Machine-learning estimates, not calculations

According to ML-estimated hybrid DFT (HSE06), the complex formed by a H interstitial defect and a F interstitial defect (H<sub>i</sub>–F<sub>i</sub>) in Si-I has a binding energy (positive if they attract) (F_i(+1) + H_i(-1) → F_i–H_i(0)) of 1.57 eV.

According to estimated hybrid DFT (HSE06), the complex formed by substitutional Zr on the Cu site and substitutional Nb on the Cu site (ZrCu–NbCu) in cuprite (Cu<sub>2</sub>O) has a binding energy (positive if they attract) (between neutral defects) of 0.25 eV.

According to ML-predicted hybrid DFT (HSE06), the complex formed by a Ni interstitial defect and substitutional C on the As site (Ni<sub>i</sub>–C<sub>As</sub>) in zinc-blende AsGa has a binding energy (positive if they attract) (Fermi level at the conduction band's bottom) of 0.24 eV.

At the ML-hybrid DFT (HSE06) level, the complex formed by substitutional Sc on the Ga site and substitutional Cu on the Ga site (ScGa–CuGa) in hexagonal GaN shows a binding energy (positive if they attract) (between neutral defects) of 0.08 eV.

According to surrogate hybrid DFT (HSE06), the complex formed by a Na interstitial defect and substitutional N on the O site (Na<sub>i</sub>–N<sub>O</sub>) in baddeleyite (O<sub>2</sub>Zr) has a binding energy (positive if they attract) (N_O(+4) + Na_i(+1) → N_O–Na_i(+5)) of -0.31 eV.

According to estimated hybrid DFT (HSE06), the complex formed by an O interstitial defect and substitutional Ca on the Si site (O<sub>i</sub>–Ca<sub>Si</sub>) in beta-N<sub>4</sub>Si<sub>3</sub> in P6<sub>3</sub>/m, No. 176 has a binding energy (positive if they attract) (Ca_Si(-1) + O_i(0) → Ca_Si–O_i(-1)) of 1.37 eV.

According to ML-predicted DFT (r2SCAN), Co migration by the interstitial mechanism in SiC in P63mc (4H, charge 0) has a migration barrier of 1.36 eV.

According to surrogate hybrid DFT (HSE06), the complex formed by a Co interstitial defect and substitutional C on the O site (Co<sub>i</sub>–C<sub>O</sub>) in bixbyite In<sub>2</sub>O<sub>3</sub> in Ia-3, No. 206 has a binding energy (positive if they attract) (between neutral defects) of 1.03 eV.

According to estimated hybrid DFT (HSE06), the complex formed by a C interstitial defect and substitutional As on the O site (C<sub>i</sub>–As<sub>O</sub>) in rutile (O<sub>2</sub>Ti) (remark: shallow levels aren't counted) has a transition level above valence band (0/-1) of 2.61 eV.

At the ML-estimated hybrid DFT (HSE06) level, the complex formed by substitutional Mg on the Sn site and substitutional Mg on the Sn site (MgSn–MgSn) in rutile O<sub>2</sub>Sn shows a binding energy (positive if they attract) (Mg_Sn(-1) + Mg_Sn(-1) → Mg_Sn–Mg_Sn(-2)) of 0.88 eV.

At the ML-estimated hybrid DFT (HSE06) level, C on O's site next to F on O's site in wurtzite ZnO in P63mc (remark: shallow levels aren't counted) shows a transition level above valence band (+5/+3) of 0.01 eV.

At the ML-predicted hybrid DFT (HSE06) level, a vacancy of Hf next to a vacancy of Hf in HfO2 in Pca21 shows a binding energy (positive if they attract) (v_Hf(-1) + v_Hf(-1) → v_Hf–v_Hf(-2)) of 1.39 eV.

According to ML-hybrid DFT (HSE06), the complex formed by substitutional Sr on the Ga site and substitutional Mg on the Ga site (SrGa–MgGa) in β-Ga<sub>2</sub>O<sub>3</sub> in C2/m, No. 12 (remark: shallow levels aren't counted) has a transition level above valence band (+1/0) of 0.7 eV.

According to surrogate hybrid DFT (HSE06), the complex formed by a Be interstitial defect and substitutional Nb on the Ge site (Be<sub>i</sub>–Nb<sub>Ge</sub>) in rutile GeO<sub>2</sub> has a binding energy (positive if they attract) (between neutral defects) of 0.05 eV.

According to estimated hybrid DFT (HSE06), the complex formed by substitutional Ni on the Si site and substitutional Mn on the Si site (NiSi–MnSi) in zircon-type HfO<sub>4</sub>Si has a binding energy (positive if they attract) (Mn_Si(+2) + Ni_Si(+1) → Mn_Si–Ni_Si(+3)) of -0.13 eV.

At the estimated hybrid DFT (HSE06) level, the complex formed by a Ni interstitial defect and substitutional Ti on the Al site (Ni<sub>i</sub>–Ti<sub>Al</sub>) in alpha-Al<sub>2</sub>O<sub>3</sub> (remark: shallow levels aren't counted) shows a transition level below conduction band (+3/+2) of 5.91 eV.

At the surrogate hybrid DFT (HSE06) level, the complex formed by substitutional Ge on the Al site and substitutional F on the As site (GeAl–FAs) in zinc-blende AlAs (remark: shallow levels aren't counted) shows a transition level below conduction band (+3/+2) of 1.87 eV.

According to ML-estimated hybrid DFT (HSE06), the complex formed by a Mn interstitial defect and substitutional C on the N site (Mn<sub>i</sub>–C<sub>N</sub>) in hexagonal BN has a binding energy (positive if they attract) (between neutral defects) of 3.87 eV.

According to ML-predicted hybrid DFT (HSE06), the complex formed by a Cu interstitial defect and substitutional Zn on the Si site (Cu<sub>i</sub>–Zn<sub>Si</sub>) in quartz (O<sub>2</sub>Si) in P3<sub>2</sub>21, No. 154 has a binding energy (positive if they attract) (Zn_Si(0) + Cu_i(+1) → Zn_Si–Cu_i(+1)) of 3.22 eV.

At the ML-estimated hybrid DFT (HSE06) level, the complex formed by a Li interstitial defect and a W-site vacancy (Li<sub>i</sub>–V<sub>W</sub>) in 2H-S<sub>2</sub>W (remark: shallow levels aren't counted) shows a transition level above valence band (-1/-2) of 0.78 eV.

According to ML-hybrid DFT (HSE06), the complex formed by an O interstitial defect and a Be interstitial defect (O<sub>i</sub>–Be<sub>i</sub>) in Ge-I has a binding energy (positive if they attract) (Fermi level at the valence band's top) of 0.58 eV.

According to ML-estimated hybrid DFT (HSE06), the complex formed by a H interstitial defect and substitutional P on the La site (H<sub>i</sub>–P<sub>La</sub>) in hexagonal La<sub>2</sub>O<sub>3</sub> (remark: shallow levels aren't counted) has a transition level above valence band (-3/-4) of 5.15 eV.

According to surrogate hybrid DFT (HSE06), the complex formed by substitutional Zr on the Si site and an O-on-N antisite (ZrSi–ON) in sinoite (N<sub>2</sub>OSi<sub>2</sub>) (remark: shallow levels aren't counted) has a transition level below conduction band (-1/-3) of 0.58 eV.

At the surrogate hybrid DFT (HSE06) level, C on As's site next to Sn on Ga's site in CuAu-I ordered InGaAs2 in P-4m2 (an ordered alloy) shows a binding energy (positive if they attract) (C_As(-1) + Sn_Ga(+1) → C_As–Sn_Ga(0)) of 0.44 eV.

At the estimated hybrid DFT (HSE06) level, the complex formed by substitutional Si on the Te site and substitutional F on the Te site (SiTe–FTe) in zinc-blende CdTe shows a binding energy (positive if they attract) (F_Te(+1) + Si_Te(-2) → F_Te–Si_Te(-1)) of 0.7 eV.

According to ML-hybrid DFT (HSE06), the complex formed by an O-site vacancy and substitutional Ca on the Zr site (VO–CaZr) in ordered Hf<sub>0.5</sub>Zr<sub>0.5</sub>O<sub>2</sub> in Pc, No. 7 (atomically ordered alloy) has a binding energy (positive if they attract) (Ca_Zr(-2) + v_O(+2) → Ca_Zr–v_O(0)) of 1.41 eV.

According to estimated hybrid DFT (HSE06), the complex formed by substitutional As on the O site and substitutional As on the O site (AsO–AsO) in tetragonal O<sub>3</sub>SrTi has a binding energy (positive if they attract) (As_O(+1) + As_O(+1) → As_O–As_O(+2)) of 1.26 eV.

At the ML-estimated DFT (r2SCAN) level, diffusion of interstitial Ru in zinc-blende AsB in F-43m, No. 216 (net charge 0) shows a migration barrier of 1.5 eV.

At the surrogate hybrid DFT (HSE06) level, the complex formed by substitutional Ta on the Al site and a N-on-Al antisite (TaAl–NAl) in w-AlN shows a binding energy (positive if they attract) (N_Al(-3) + Ta_Al(0) → N_Al–Ta_Al(-3)) of 2.93 eV.

According to estimated hybrid DFT (HSE06), diffusion of interstitial Ta in zinc-blende SeZn in F-43m, No. 216 (net charge +4) has a migration barrier of 1.61 eV.

According to estimated hybrid DFT (HSE06), the complex formed by a H interstitial defect and substitutional Si on the Sn site (H<sub>i</sub>–Si<sub>Sn</sub>) in α-OSn has a binding energy (positive if they attract) (between neutral defects) of 0.44 eV.

At the surrogate hybrid DFT (HSE06) level, the complex formed by a Zn-site vacancy and substitutional Ta on the Zn site (VZn–TaZn) in zinc-blende SZn in F-43m, No. 216 (remark: shallow levels aren't counted) shows a transition level above valence band (+1/-1) of 0.57 eV.